# Output of a DFT surrogate

We ran ML-DFT (r2SCAN) on AlRu12Tm3 [P4/mmm, #123] and found that its solar-weighted absorptance of an optically thick sample is 29.4 %.

When Al2Se2SrTe2 [Cccm, #66] is calculated with ML-r2SCAN+rVV10 and r2SCAN, the electron polaron stabilization energy is 31 meV.

When GaH5Ra [P21, #4] is calculated with ML-DFT (r2SCAN), the V/N is 15.1 Å³ per atom.

We ran ML-DFT (r2SCAN) on AuBa2Pt9 [P4/mmm, #123] and found that its interband part of Im ε(ω) at a photon energy of 1.5 eV is 28.2.

We ran ML-DFT (r2SCAN) on Ca16Ga20Pr27Rh9 [Fm-3, #202] and found that its λ × ρ0 is 55.8 ×10⁻¹⁶ Ω m².

When La2S6ScTl [P21/c, #14] is calculated with ML-DFT (r2SCAN), the density-of-states mass md* for holes is 1.43 m_0.

We ran ML-r2SCAN+U on Ba3Hf2O7 [I4/mmm, #139] (at 300 K) and found that its phonon frequency at which cumulative κ_lat reaches 50% of the total is 66.3 cm⁻¹.

We ran ML-r2SCAN+U on Ca4MnO5 [P3m1, #156] (at 300 K) and found that its phonon frequency at which cumulative κ_lat reaches 90% of the total is 252 cm⁻¹.